Neither calculated nor measured, every value below is a machine-learned model's estimate of what the named method would find. Some random noise has been added.

The predicted binding energy (positive if they attract) (between neutral defects) for substitutional Pd next to substitutional Si ($\mathrm{Pd_{Ge}}$–$\mathrm{Si_{Ge}}$) in diamond-cubic Ge (Fd$\bar{3}$m), using ML-estimated DFT-HSE06, is 0.4 eV.
ML-estimated DFT-HSE06 predicts the pair binding energy for neutral defects (positive = bound) for a defect pair of a substitutional selenium dopant and an interstitial nickel atom (Se_Si–Niᵢ) in elemental silicon to be 0.6 eV.
Next is a nearest-neighbor Pd_{Ge}–Co_{i} pair in diamond-cubic germanium, where ML-estimated DFT-HSE06 puts the Eb (positive means attraction) for neutral defects at about 1.4 eV.
We report the ML-estimated DFT-HSE06 binding energy E_b for neutral defects (positive if bound) for a defect pair of vanadium at an interstitial site and an Al dopant on a Ge site in zinc-blende SiGe (an ordered alloy) as 1.2 eV.
If you need the binding energy (positive if they attract) (between neutral defects) for Mn on Si's site next to interstitial vanadium in diamond cubic Si (Fd-3m), ML-estimated DFT-HSE06 gives 2.72 eV.
Note that the ML-estimated DFT-HSE06 full dissociation energy (cost of separating the cluster into a vacancy and individual dopants, all neutral) for a vacancy decorated with two In and two Se on adjacent substitutional sites in Ge is 5.8 eV.
Turning to a complex of a vanadium substitutional on silicon and a manganese substitutional on silicon in zinc-blende Si0.5Ge0.5 (ordered alloy), the ML-estimated DFT-HSE06 binding energy (positive if bound) for neutral pair from neutral constituents amounts to about 1.3 eV.
Going by ML-estimated DFT-HSE06, the interstitial-to-cluster binding energy for the Zn_i defect trapped by the dopant-decorated vacancy N4V in diamond cubic Si (Fd-3m) (remark: all defects neutral) should be 1.50 eV.
Note that the ML-estimated DFT-HSE06 binding energy (positive if they attract) (between neutral defects) for Zn on Si's site next to interstitial B in diamond cubic Si (Fd-3m) is about 2.3 eV.
The value we adopt for the ML-estimated DFT-HSE06 binding energy (positive if they attract) (between neutral defects) of vanadium on Si's site next to interstitial Zr in diamond cubic Si (Fd-3m) is about 1.99 eV.
